Approximate values from a learned model for real and hypothetical materials:

Compound	Symmetry	Theory	ε_2^inter(1.25 eV)
Ba₃Al₂Rh₂	C2/m	ML-r2SCAN	20.8
TaGd₅Pt₂	Pbam	ML-r2SCAN	28.8
CaPdPtIn	F4̄3m	ML-r2SCAN	12.0
ZnCo₂IrC	P4/mmm	ML-r2SCAN	32.5
Ni6InAs	P4/mmm	ML-r2SCAN	63
SrMg₁₃	Fm3̄c	ML-r2SCAN	55.4
Zr₉CuGe₂	P4/mmm	ML-r2SCAN	40.4
Y₃RhSb₃	C2/m	ML-r2SCAN	17.5
Nb₅SnB₂	I4/mcm	ML-r2SCAN	31.1
Ca₂Ag₄GaGe₃	P4̄m2	ML-r2SCAN	20.3
Ca₂Ag₁₂In₅	Pm	ML-r2SCAN	38.1
CuGa	P31m	ML-r2SCAN	40.5